{"compound": "orthorhombic AgMgVO4", "space_group": "Pnma, no. 62", "system": "fluorine at the oxygen position (F_O)", "method": "ML-HSE06 hybrid DFT", "remark": "further charges may be stable", "(+1/0) level relative to the valence band maximum [eV]": 2.26}
{"compound": "cubic zinc telluride", "system": "tellurium self-interstitial (Te_i)", "method": "ML-HSE06 hybrid DFT", "remark": "further charges may be stable", "(+1/0) level relative to the valence band maximum [eV]": 0.39}
{"compound": "rhombohedral Sr2Te5Mo4", "space_group": "R-3, no. 148", "system": "strontium-on-tellurium antisite defect (SrTe)", "method": "ML-DD-RSH-CAM", "remark": "further charges may be stable", "(+1/0) level relative to the valence band maximum [eV]": 0.64}
{"compound": "Cs2US2(V2S7)", "space_group": "P21", "system": "Sr on Cs's site", "method": "ML-r2SCAN with HSE06 band edges", "remark": "further charges may be stable", "(+1/0) level relative to the valence band maximum [eV]": 1.22}
{"compound": "monoclinic CsPHS3", "space_group": "Cm, no. 8", "system": "hydrogen self-interstitial (H_i)", "method": "ML-r2SCAN+rVV10 with HSE06 band edges", "remark": "further charges may be stable", "(+1/0) level relative to the valence band maximum [eV]": 1.63}
{"compound": "rhombohedral InGeTe3", "space_group": "R-3, no. 148", "system": "fluorine at the tellurium position (FTe)", "method": "ML-DD-RSH-CAM", "remark": "further charges may be stable", "(+1/0) level relative to the valence band maximum [eV]": 1.03}
{"compound": "HfMo2O8", "space_group": "P213", "system": "interstitial O", "method": "ML-r2SCAN with HSE06 band edges", "remark": "further charges may be stable", "(+1/0) level relative to the valence band maximum [eV]": 2.01}
{"compound": "monoclinic Ag2SnSe3", "space_group": "P2_1/c, no. 14", "system": "silver self-interstitial (Ag_i)", "method": "ML-r2SCAN with HSE06 band edges", "remark": "further charges may be stable", "(+1/0) level relative to the valence band maximum [eV]": 0.81}
{"compound": "Ag2ZnSiTe4", "space_group": "I-4", "system": "P on Si's site", "method": "ML-r2SCAN+rVV10 with HSE06 band edges", "remark": "further charges may be stable", "(+1/0) level relative to the valence band maximum [eV]": 0.71}
{"compound": "hexagonal Ca6GaN5", "space_group": "P6_3/mcm, no. 193", "system": "silicon at the nitrogen position (SiN)", "method": "ML-r2SCAN with HSE06 band edges", "remark": "further charges may be stable", "(+1/0) level relative to the valence band maximum [eV]": 1.06}
{"compound": "RuMnO(AsO4)", "space_group": "C2/c", "system": "Mn on Ru's site", "method": "ML-r2SCAN with HSE06 band edges", "remark": "further charges may be stable", "(+1/0) level relative to the valence band maximum [eV]": 0.66}
{"compound": "monoclinic Al7BN8", "space_group": "Cm, no. 8", "system": "carbon at the nitrogen position (CN)", "method": "ML-HSE06 hybrid DFT", "remark": "further charges may be stable", "(+1/0) level relative to the valence band maximum [eV]": 1.07}
{"compound": "orthorhombic CdSbS2Cl", "space_group": "Pnma, no. 62", "system": "tin at the antimony position (SnSb)", "method": "ML-r2SCAN with HSE06 band edges", "remark": "further charges may be stable", "(+1/0) level relative to the valence band maximum [eV]": 0.71}
{"compound": "cubic magnesium oxide (MgO)", "space_group": "Fm-3m, no. 225", "system": "cobalt at the magnesium position (CoMg)", "method": "ML-HSE06 hybrid DFT", "remark": "further charges may be stable", "(+1/0) level relative to the valence band maximum [eV]": 1.72}
{"compound": "trigonal tin diselenide (SnSe2)", "space_group": "P-3m1, no. 164", "system": "vacant selenium site (VSe)", "method": "ML-r2SCAN+rVV10 with HSE06 band edges", "remark": "further charges may be stable", "(+1/0) level relative to the valence band maximum [eV]": 0.88}
{"compound": "trigonal SrZn2Se3", "space_group": "P-3m1, no. 164", "system": "vacant selenium site (VSe)", "method": "ML-DD-RSH-CAM", "remark": "further charges may be stable", "(+1/0) level relative to the valence band maximum [eV]": 1.91}